Rough figures, taken from calculations and perturbed at random.

Method: approximate HSE06; property: E(2+/2−) - E_VBM; structure: N on O's site next to N on O's site in anatase TiO2 (I41/amd) (remark: a level of N_O–N_O may be missing); value: 3.0 eV.
Next is the B-doped Rh Σ3(112) grain boundary (interstitial site 1), where approximate r2SCAN (VASP, on a learned potential's structure, coarse mesh) puts the average segregation energy per defect at about -1.12 eV.
The approximate PBE0 E_b for (Ba_Hf–La_Hf)⁻ formed from Ba_Hf⁰ + La_Hf⁻ (energy cost of separating the pair) for the (Ba_Hf + La_Hf) complex in monoclinic hafnium oxide (No. 14) (remark: the host may rearrange around Ba_Hf–La_Hf(-1); the host may rearrange around Ba_Hf(0)) is about 0.07 eV.
Approximate HSE06 predicts the impurity energy in bulk germanium relative to bulk silicon for tin substituted for germanium or silicon at the interface of Ge grown on Si(110) (1.59 x 10^14 cm^-2) to be about 0.1 eV.
Going by approximate r2SCAN+rVV10, the work of separation per unit area for copper diselenide (010) (Pnnm)/Hf3Te2 (001) (I4/mmm) should be 0.23 J/m².
Method: approximate HSE06; property: E_b for neutral pair from neutral constituents (energy cost of separating the pair); structure: N on O's site next to Y on La's site in hexagonal La2O3 (P-3m1); value: about 0.14 eV.
In the case of gallium in place of silicon on the film side of the interface between amorphous Ti0.50(Si,Ge)0.50 and the underlying Si0.5Ge0.5 (site 11, surrounded by 7 Ti and 2 Si, sample 7), the ΔΦ_Bn from approximate r2SCAN (VASP, relaxed) is -0.02 eV.
For interstitial Sb (Sb_i) diffusion in zincblende aluminum arsenide (+1 charge state), we find the approximate r2SCAN 3D migration barrier to be about 0.51 eV.
The table lists the approximate r2SCAN+rVV10 with HSE06 band edges valence band offset (WSi2N4 relative to WSe2) for a bilayer with tungsten diselenide on top of WSi2N4 (remark: this method failed a lab check: barrier for holes) as -0.21 eV.
Result for the (Sr_Hf + V_O) complex in o-hafnium oxide (No. 29), approximate PBE0 level, E(2−/4−) - E_VBM: about 6.36 eV.
System: interstitial Ag (Ag_i) diffusion in monoclinic hafnium oxide (+2 charge state, unpaired electrons: 1); functional: approximate r2SCAN; upper limit on E_mig for 3D diffusion: 2.95 eV.
The approximate HSE06 prediction for the E(2+/0) - E_VBM of Al on Ga's site next to a vacancy of O in β-Ga2O3 (C2/m) (remark: Al_Ga–v_O(+2) has rearranged away from the named sites) is about 2.88 eV.
